Estimates for ideal, clean interfaces

Crystal & Theory & Remark & Result \\
\hline
hexagonal Nb2AlC(0001)/cubic LaRu2(110) interface & estimated r2SCAN+rVV10 & - & ideal work of separation (W_sep) 4.5 J m-2 \\
hexagonal NdGa2(0001)/orthorhombic platinum digermanide (110) interface & estimated r2SCAN+rVV10 & - & ideal work of separation (W_sep) 2.6 J m-2 \\
orthorhombic scandium(III) telluride (001)/cubic strontium zirconate (110) interface & estimated r2SCAN+rVV10 & - & ideal work of separation (W_sep) 1.4 J m-2 \\
I4/mcm Fe2B(101) on Fm-3m MgS(100) & estimated r2SCAN+rVV10 & this method failed a lab check: work of separation & ideal work of separation (W_sep) 0.8 J m-2 \\
rhombohedral RbNdS2(10-14)/cubic gallium antimonide (110) interface & estimated r2SCAN+rVV10 & - & ideal work of separation (W_sep) 0.4 J m-2 \\
hexagonal niobium gallium carbide (0001)/C15 YPt2(111) interface & estimated r2SCAN+rVV10 & - & ideal work of separation (W_sep) 4.9 J m-2 \\
cubic cesium hexachloroplatinate (100)/cubic barium sulfide (100) interface & estimated r2SCAN+rVV10 & - & ideal work of separation (W_sep) 0.2 J m-2 \\
tetragonal Sr4As2O(101)/orthorhombic iron diphosphide (001) interface & estimated r2SCAN+rVV10 & - & ideal work of separation (W_sep) 1.5 J m-2 \\
interface between lanthanum(111) and niobium pentoxide (111) & estimated r2SCAN+rVV10 & this method failed a lab check: a work of adhesion's change between two substrates & separation work 2.6 J m-2 \\
interface between magnesium(0001) and lanthanum indate (100) & estimated r2SCAN+rVV10 & this method failed a lab check: a work of adhesion's change between two substrates & separation work 1.8 J m-2 \\
fluorite-type mercuric fluoride (111)/rhombohedral zirconium dichloride (0001) interface & estimated r2SCAN+rVV10 & - & ideal work of separation (W_sep) 0.5 J m-2 \\
β-Mn-type Mo3Al2C(100)/tetragonal Ba3In2O6(001) interface & estimated r2SCAN+rVV10 & this method failed a lab check: work of separation & ideal work of separation (W_sep) 1.5 J m-2 \\
cubic calcium(100)/cubic tetrairon nitride (111) interface & estimated r2SCAN+rVV10 & - & ideal work of separation (W_sep) 2.5 J m-2 \\
interface between cerium(111) and Ta-terminated tungsten carbide-structured tantalum nitride (10−11) & estimated r2SCAN+rVV10 & this method has passed no lab check, and failed one on pairs that react & separation work 3.3 J m-2 \\
fcc nickel(111)/orthorhombic Ba2ZnBi2(011) interface & estimated r2SCAN+rVV10 & this method failed a lab check: work of separation & ideal work of separation (W_sep) 1.8 J m-2 \\
fcc platinum(111)/α-BiTaO4(010) interface & estimated r2SCAN+rVV10 & this method failed a lab check: work of separation & ideal work of separation (W_sep) 0.8 J m-2 \\
CsCl-type YbPd(111)/tetragonal CoPt(001) interface & estimated r2SCAN+rVV10 & - & ideal work of separation (W_sep) 3.2 J m-2 \\
cubic SrMg(110)/rhombohedral neodymium aluminate (10-14) interface & estimated r2SCAN+rVV10 & this method failed a lab check: work of separation & ideal work of separation (W_sep) 1.3 J m-2 \\
Pmmn Cu3Sn(100) on P4/mmm MnPt(110) & estimated r2SCAN+rVV10 & - & ideal work of separation (W_sep) 2.9 J m-2 \\
F-43m BAs(111)B on P63/mmc MoTe2(0001) & estimated r2SCAN+rVV10 & - & ideal work of separation (W_sep) 0.4 J m-2 \\
hexagonal Mn5Ge3(10-10)/rhombohedral RbNdS2(10-14) interface & estimated r2SCAN+rVV10 & this method failed a lab check: work of separation & ideal work of separation (W_sep) 0.7 J m-2 \\
hexagonal chromium disilicide (10-10)/tetragonal barium titanate (210) interface & estimated r2SCAN+rVV10 & - & ideal work of separation (W_sep) 2 J m-2 \\
α-V3S(110)/trigonal CaMg2Bi2(0001) interface & estimated r2SCAN+rVV10 & this method failed a lab check: work of separation & ideal work of separation (W_sep) 1.2 J m-2 \\
Fm-3m CrN(100) on I-42m Cu2WS4(001) & estimated r2SCAN+rVV10 & - & ideal work of separation (W_sep) 0.5 J m-2 \\